Estimated by a model fitted to DFT

According to ML-HSE06, the beryllium-nitrogen pair (Be_i–N_C) in 4H-silicon carbide (space group P6_3mc, #186) (remark: shallow levels aren't counted) has a (+1/0) charge transition level above the VBM of 3.11 eV.
According to surrogate HSE06, In on Si's site next to interstitial N in diamond cubic Si (space group Fd-3m) (remark: shallow levels aren't counted) has a (0/-1) charge transition level above the VBM of 1.12 eV.
At the ML-predicted HSE06 level, Ga on Se's site next to Li on W's site in 2H-WSe2 (space group P63/mmc) (remark: shallow levels aren't counted) shows a (-1/-2) charge transition level above the VBM of 1.02 eV.
At the ML-estimated HSE06 level, interstitial N next to interstitial Na in wurtzite AlN (space group P63mc) (remark: shallow levels aren't counted) shows a (0/-2) charge transition level above the VBM of 4.42 eV.
According to ML-estimated HSE06, the tantalum-antimony pair (Ta_Ga–Sb_Ga) in gallium nitride (remark: shallow levels aren't counted) has a (+2/+1) charge transition level above the VBM of 3.04 eV.
According to ML-HSE06, C on Si's site next to Nb on Si's site in HfSiO4 (space group I41/amd) (remark: shallow levels aren't counted) has a (0/-1) charge transition level above the VBM of 5.31 eV.
According to ML-estimated HSE06, the zinc-rhenium pair (Zn_Sr–Re_Ti) in antiferrodistortive strontium titanate (remark: shallow levels aren't counted) has a (+4/+3) charge transition level above the VBM of 0.16 eV.
At the surrogate HSE06 level, the titanium-sulfur pair (Ti_Zn–S_O) in zinc oxide (remark: shallow levels aren't counted) shows a (+2/+1) charge transition level above the VBM of 2.19 eV.
At the ML-estimated HSE06 level, the carbon-antimony pair (C_i–Sb_Ge) in rutile germanium dioxide (remark: shallow levels aren't counted) shows a (+3/+2) charge transition level above the VBM of 1.77 eV.
According to ML-predicted HSE06, F on O's site next to a vacancy of Mg in MgO (space group Fm-3m) (remark: shallow levels aren't counted) has a (+1/0) charge transition level above the VBM of 0.35 eV.
At the ML-predicted HSE06 level, the titanium-beryllium pair (Ti_Si–Be_Si) in beta-silicon nitride (remark: shallow levels aren't counted) shows a (0/-1) charge transition level above the VBM of 0.78 eV.
At the ML-HSE06 level, the silicon-bromine pair (Si_Al–Br_O) in θ-alumina (space group C2/m, #12) (remark: shallow levels aren't counted) shows a (+2/0) charge transition level above the VBM of 5.02 eV.
At the ML-predicted HSE06 level, the lithium-boron pair (Li_Zr–B_Zr) in zirconium silicate (space group I4_1/amd, #141) (remark: shallow levels aren't counted) shows a (-2/-3) charge transition level above the VBM of 2.23 eV.
At the surrogate HSE06 level, the tellurium-tin pair (Te_C–Sn_C) in carbon (space group Fd-3m, #227) (remark: shallow levels aren't counted) shows a (+2/+1) charge transition level above the VBM of 2.53 eV.
At the estimated HSE06 level, the zirconium-sodium pair (Zr_Hf–Na_Hf) in monoclinic hafnium oxide (space group P2_1/c, #14) (remark: shallow levels aren't counted) shows a (+1/0) charge transition level above the VBM of 0.63 eV.
At the estimated HSE06 level, the vacancy-gallium pair (V_Zr–Ga_Zr) in m-zirconia (remark: shallow levels aren't counted) shows a (-3/-5) charge transition level above the VBM of 2.34 eV.
At the ML-estimated HSE06 level, the scandium-hafnium pair (Sc_Zn–Hf_Zn) in zinc telluride (remark: shallow levels aren't counted) shows a (+3/+1) charge transition level above the VBM of 1.13 eV.
At the estimated HSE06 level, the chlorine-silicon pair (Cl_i–Si_Ge) in germanium (remark: shallow levels aren't counted) shows a (+1/0) charge transition level above the VBM of 0.7 eV.
At the ML-predicted HSE06 level, the lanthanum-potassium pair (La_Ga–K_Ga) in gallium arsenide (remark: shallow levels aren't counted) shows a (0/-1) charge transition level above the VBM of 0.55 eV.
According to surrogate HSE06, the sulfur-phosphorus pair (S_N–P_O) in disilicon dinitride oxide (space group Cmc2_1, #36) (remark: shallow levels aren't counted) has a (+1/0) charge transition level above the VBM of 1.9 eV.
At the surrogate HSE06 level, the manganese-vacancy pair (Mn_i–V_O) in rhombohedral lanthanum aluminate (remark: shallow levels aren't counted) shows a (+4/+3) charge transition level above the VBM of 2.1 eV.
At the ML-predicted HSE06 level, Ca on B's site next to Zn on B's site in h-BN (remark: shallow levels aren't counted) shows a (-1/-2) charge transition level above the VBM of 3.51 eV.
At the ML-predicted HSE06 level, the fluorine-niobium pair (F_i–Nb_Si) in alpha-quartz silica (remark: shallow levels aren't counted) shows a (0/-1) charge transition level above the VBM of 5.81 eV.
According to estimated HSE06, the oxygen-boron pair (O_P–B_In) in indium phosphide (remark: shallow levels aren't counted) has a (+1/0) charge transition level above the VBM of 1.22 eV.
At the estimated HSE06 level, the indium-calcium pair (In_W–Ca_W) in 2H-tungsten disulfide (space group P6_3/mmc, #194) (remark: shallow levels aren't counted) shows a (-2/-3) charge transition level above the VBM of 1.47 eV.
According to estimated HSE06, a vanadium interstitial defect neighboring a sulfur dopant on an oxygen site in monoclinic gallium oxide (remark: shallow levels aren't counted) has a (+5/+3) charge transition level above the VBM of 1.03 eV.
According to surrogate HSE06, Si on Ga's site next to interstitial K in zinc-blende GaP (space group F-43m) (remark: shallow levels aren't counted) has a (+2/0) charge transition level above the VBM of 2.1 eV.
According to estimated HSE06, the nitrogen-carbon pair (N_O–C_O) in bixbyite yttrium oxide (remark: shallow levels aren't counted) has a (+3/+1) charge transition level above the VBM of 3.21 eV.
At the ML-estimated HSE06 level, As on O's site next to interstitial Cr in bixbyite In2O3 (space group Ia-3) (remark: shallow levels aren't counted) shows a (+6/+5) charge transition level above the VBM of 0.61 eV.
At the ML-predicted HSE06 level, the sodium-palladium pair (Na_i–Pd_Ge) in zinc blende SiGe (space group F-43m, #216) (an ordered alloy) (remark: shallow levels aren't counted) shows a (+1/0) charge transition level above the VBM of 0.3 eV.
At the ML-predicted HSE06 level, a vacancy of In next to a vacancy of In in InGaZnO4 (space group P2/m) (an ordered alloy) (remark: shallow levels aren't counted) shows a (-5/-6) charge transition level above the VBM of 2.46 eV.
At the ML-HSE06 level, the strontium-niobium pair (Sr_Mo–Nb_Mo) in 2H-molybdenum disulfide (remark: shallow levels aren't counted) shows a (-2/-3) charge transition level above the VBM of 1.23 eV.